Crystal  Space group  System  Theory  Remark  Result
cubic Sr$_3$SnO(110)/tetragonal K$_2$MgH$_4$(001) interface  -  -  ML-r2SCAN+rVV10  this method failed a lab check  interface separation energy 0.35 J m-2
CoSn$_3$(010) slab  P2$_1$/c, #14  -  ML-BEEF-vdW, on RPBE's structures  -  BEEF-vdW-computed energy of adsorption for OOH 3.44 eV
CdSr$_3$Mn$_4$O$_{12}$  R$\bar{3}$m, #166  -  ML-r2SCAN, with HSE06's ε∞  -  ε(0) 60.9
Mo3P on Si(110)  -  -  ML-r2SCAN with HSE06 band edges  this method failed a lab check  electron injection barrier 0.49 eV
monoclinic Ta$_2$O$_5$(100)/fcc Au(111) interface  -  -  ML-r2SCAN+rVV10  this method failed a lab check  interface separation energy 0.72 J m-2
La$_{0.5}$Y$_{0.5}$ScO$_3$/LaScO$_3$ heterojunction, (001) orientation, at the in-plane lattice constant of NdScO$_3$  -  -  an ML model of a dielectric-dependent hybrid with spin–orbit coupling  this method failed a lab check  hole barrier from La$_{0.5}$Y$_{0.5}$ScO$_3$ into LaScO$_3$ -0.01 eV
Ti$_4$Mn$_2$Cu$_3$Pt$_2$Au$_5$  R$\bar{3}$, #148  -  ML-r2SCAN  -  plasma frequency ω$_p$ 2.49 eV
Y2CoTiO6  P21/c  (10-1) surface, from the bulk band edges  ML-r2SCAN+U  -  E$_{vac}$ − E$_{VBM}$ 5.64 eV
NaPdUS3  Cmcm  at 300 K  ML-r2SCAN+rVV10  -  lattice thermal conductivity κ$_{pure}$ of isotopically pure material 1.45 W/mK
a-B$_{22}$C$_{78}$ (at.%, mass density 3.028 g cm⁻³)  -  -  ML-r2SCAN+rVV10  a learned potential made the glass  formation energy per atom 0.57 eV atom⁻¹
Sr$_{0.5}$Ca$_{0.5}$TiO$_3$/AgTa$_{0.25}$Sb$_{0.75}$O$_3$ heterojunction, (001) orientation, at the in-plane lattice constant of SrTiO$_3$  -  -  an ML model of a dielectric-dependent hybrid with spin–orbit coupling  this method failed a lab check  hole barrier from Sr$_{0.5}$Ca$_{0.5}$TiO$_3$ into AgTa$_{0.25}$Sb$_{0.75}$O$_3$ -0.28 eV
Hf$_2$AlInSb$_2$O$_{10}$  C2/m, #12  -  ML-r2SCAN+rVV10  -  estimated band gap 2.77 eV